Machine-learning estimates for possibly hypothetical materials

We ran ML-r²SCAN+rVV10 with HSE06 band edges on I4/mmm Rb2CaH4(001) on P21/m V2O5(001) and found that its ΔE_v (film relative to the substrate) is 1.86 eV.
We ran ML-r²SCAN+rVV10 on cubic Na3OCl(110) on hexagonal MoS2(0001) (remark: this method failed a lab check) and found that its interfacial work of separation is 0.35 J m⁻².
When Mg2P6O17 [Aea2] is calculated with ML-hybrid DFT (HSE06), the high-frequency relative permittivity is 2.32.
We ran an ML model of a learned potential on silicon yttrium oxynitride glass (Si0.73Y0.27O0.932N0.622) and found that its mass density is 3.45 g/cm³.